* amorphous MgO-Sc2O3 (32.5 mol% Sc2O3, balance MgO): ML-r²SCAN+rVV10 (remark: a learned potential made the glass) Young's modulus 130 GPa
* amorphous B2O3-La2O3-SiO2-ZrO2 (27.6 mol% B2O3, 21.6 mol% La2O3 and 20.9 mol% ZrO2, balance SiO2): ML-r²SCAN+rVV10 (remark: a learned potential made the glass) Young's modulus 73 GPa
* amorphous Al2O3-HfO2-La2O3 (34.6 mol% Al2O3 and 15.8 mol% La2O3, balance HfO2): ML-r²SCAN+rVV10 (remark: a learned potential made the glass) Young's modulus 123 GPa
* amorphous BaO-Bi2O3 (29.9 mol% Bi2O3, balance BaO): ML-r²SCAN+rVV10 (remark: a learned potential made the glass) Young's modulus 33.4 GPa
* amorphous Ga2O3-In2O3-SiO2 (29.2 mol% Ga2O3 and 24.6 mol% In2O3, balance SiO2): ML-r²SCAN+rVV10 (remark: a learned potential made the glass) Young's modulus 93 GPa
* amorphous Co11Fe63P26: ML-r²SCAN (remark: a learned potential made the glass; the modulus is about 15% above a fully relaxed glass's) Young's modulus 153 GPa
* amorphous Si63Y19Ba18 oxide: ML-r²SCAN+rVV10 (remark: a learned potential made the glass) Young's modulus 66 GPa
* amorphous Sn35S38As27: ML-r²SCAN+rVV10 (remark: a learned potential made the glass) Young's modulus 29.3 GPa
* amorphous Al2O3-SiO2-ZrO2 (36.5 mol% SiO2 and 4.8 mol% ZrO2, balance Al2O3): ML-r²SCAN+rVV10 (remark: a learned potential made the glass) Young's modulus 131 GPa
* amorphous SiO2-GeO2-SrO (28 mol% GeO2 and 14 mol% SrO, balance SiO2): ML-r²SCAN+rVV10 (remark: a learned potential made the glass) Young's modulus 60 GPa
* amorphous Bi0.44Y0.35Hf0.21OxNy (N/(N+O) = 0.32): ML-r²SCAN+rVV10 (remark: a learned potential made the glass) Young's modulus 81 GPa
* amorphous Si0.2B0.67C0.13 (density 2.150 g/cm³): ML-r²SCAN+rVV10 (remark: a learned potential made the glass) Young's modulus 194 GPa
* amorphous Ge9Sb40Se8Te43: ML-r²SCAN+rVV10 (remark: a learned potential made the glass) Young's modulus 22.1 GPa
* amorphous Ge16Te80Zn4: ML-r²SCAN+rVV10 (remark: a learned potential made the glass) Young's modulus 20.0 GPa
* amorphous Ga37Ge16Se47: ML-r²SCAN+rVV10 (remark: a learned potential made the glass) Young's modulus 47.8 GPa
* amorphous GeO2-WO3-La2O3-Al2O3 (31.8 mol% WO3, 10.6 mol% La2O3 and 7.1 mol% Al2O3, balance GeO2): ML-r²SCAN+rVV10 (remark: a learned potential made the glass) Young's modulus 52.2 GPa